Estimates, from a fitted model

For each compound: ML-estimated band-gap energy [eV]; ML-estimated highest phonon frequency [cm⁻¹]; ML-estimated shear modulus [GPa]; ML-estimated thermal conductivity [W/(m K)]; ML-estimated high-frequency dielectric constant
SrMn$_{0.96}$Ni$_{0.04}$Sn$_2$O$_6$ = 2.45 703 71 3.34 3.89
Na$_4$Fe$_2$ReF$_{15}$ = 2.75 638 16 1.43 2.08
ZnGeAs$_{1.88}$P$_{0.12}$ = 1.20 337 41 6.3 12.0
NdTlAg2Se3 = 1.23 195 19 0.426 9.2
Sr$_2$B$_6$H$_4$O$_{13}$ = 6.71 2672 33 2.04 2.67
NaLu$_{0.6}$Dy$_{0.4}$S$_2$ = 3.80 283 33 2.84 4.76
K$_{2.85}$Ag$_{0.15}$CdB$_5$O$_{10}$ = 3.47 1431 23 2.18 2.41
Y$_{0.22}$In$_{0.78}$N = 1.61 605 57 13.7 6.5
C4I2O3 = 2.95 2081 5.2 3.68 3.45
Pb3P1.96Sb0.04S8 (P213) = 2.34 629 13 0.72 7.1
Nd$_{0.75}$Y$_{2.25}$AlS$_6$ = 2.53 429 34 1.23 6.4
NBr$_3$ (R$\bar{3}$) = 2.72 795 5.1 1.31 4.70
BaAg$_2$Ge$_{0.97}$Si$_{0.03}$Se$_4$ = 1.55 311 15 0.480 6.9
K2BaNb2O7 = 3.36 795 50 1.74 4.18
Al$_{0.94}$In$_{0.06}$P$_{0.533}$Sb$_{0.467}$ = 1.71 431 37 9.6 9.0
CdSiN$_2$ = 3.15 964 90 14.3 4.96
FeNa3S6SiZn = 2.16 525 18 1.37 4.28
Na$_2$AgIBr$_2$ = 3.31 174 9 0.400 3.42
Y$_{0.1}$Sc$_{1.9}$Se$_3$ = 1.40 289 33 2.00 8.3
GeI$_{1.98}$Br$_{0.02}$ = 2.37 171 10 0.92 8.1
YbP$_{0.7}$As$_{0.3}$S$_4$ = 2.18 573 18 1.54 5.4
K$_2$AgAsO$_4$ = 3.02 832 14 1.14 2.79
Ga$_6$H$_3$STe$_2$ = 1.94 1805 18 2.34 8.0
Cs$_{1.8}$Rb$_{0.2}$LiLuI$_6$ = 4.30 192 6.7 0.395 3.48